Machine-learning estimates:

La2ScInO6 (P21/c) by ML-hybrid DFT (HSE06) → estimated band gap 5.92 eV
SrCa2GeP (P4/mmm, #123) by ML-hybrid DFT (HSE06) → estimated band gap 0.00 eV
ZrTa2Cu3Te2O16 (P-1) by ML-GW (G0W0 from r2SCAN) → estimated band gap 2.69 eV
K3Mg4V4(NO)F24·H2O (P1, #1) by ML-GW (G0W0 from HSE06) → estimated band gap 6.09 eV
ScTi3N5 (Cmcm, #63) by ML-hybrid DFT (HSE06) → estimated band gap 0.07 eV
C7H10I2Ga2OSe (P-1, #2) by ML-hybrid DFT (HSE06) → estimated band gap 4.05 eV
Zn5(ClO3)2(OH)8·2H2O (C2/m, #12) by ML-hybrid DFT (HSE06) → estimated band gap 5.13 eV
La4PNS2 (P2/m, #10) by ML-hybrid DFT (HSE06) → estimated band gap 0.00 eV
BaSr2Al3N5 (Cc) by ML-DD-r2SCANH with spin-orbit coupling → estimated band gap 3.79 eV
CaLiU2O4 (P-3m1, #164) by ML-hybrid DFT (HSE06) → estimated band gap 0.05 eV
ZnB2GeN4 (I-42m, #121) by an ML model of an optimally tuned hybrid with spin-orbit coupling → estimated band gap 4.92 eV
SmBrF2 (R-3m) by ML-hybrid DFT (HSE06) (remark: 4f levels left out) → estimated band gap 6.07 eV
SrLa10B2Pt3O27 (P4/nmm, #129) by ML-hybrid DFT (HSE06) → estimated band gap 0.09 eV
AgScGeS3 (Cmcm) by ML-DD-r2SCANH with spin-orbit coupling → estimated band gap 1.62 eV
CuTa2O6 (Immm) by ML-hybrid DFT (HSE06) → estimated band gap 3.31 eV
CsTl4Au2Br9 (Pmmn, #59) by ML-hybrid DFT (HSE06) → estimated band gap 2.09 eV
Cs2BaCl4 (I-42d) by ML-hybrid DFT (HSE06) → estimated band gap 6.41 eV
BaMgYVO6 (P2_1, #4) by ML-DD-RSH-CAM with spin-orbit coupling → estimated band gap 4.52 eV
NaLiSn2N2 (R3m) by ML-hybrid DFT (HSE06) → estimated band gap 1.97 eV
C14H16N8O4Pt (P-1, #2) by ML-hybrid DFT (HSE06) → estimated band gap 3.34 eV
Cd2InSb5 (P2_1/c, #14) by ML-hybrid DFT (HSE06) → estimated band gap 0.69 eV
Mg7Cd8SnGe16P32 (I-4, #82) by ML-HSEsol → estimated band gap 0.48 eV
BaPdO3 (C2/m, #12) by ML-G0W0 with spin-orbit coupling → estimated band gap 2.87 eV
La4Te3S3 (R3m) by ML-HSE06+D3 → estimated band gap 1.74 eV